Machine-learning estimates, not calculations

## Pnma FeB (001)/P6₃/mmc Zr (10-11) junction
estimated r²SCAN+rVV10 results
separation work: 3.96 J m-2

## Pm-3m SrTiO₃ (100)/R-3m CdCl₂ (0001) junction
estimated r²SCAN+rVV10 results
separation work: 0.36 J m-2

## Pm-3m PrMg (100)/F-43m GaAs (110) junction
estimated r²SCAN+rVV10 results
remark: this method failed a lab check: work of separation
separation work: 2.11 J m-2

## P6/mmm MgB₂ (10-11)/P4/mmm TaRu (101) junction
estimated r²SCAN+rVV10 results
separation work: 4.56 J m-2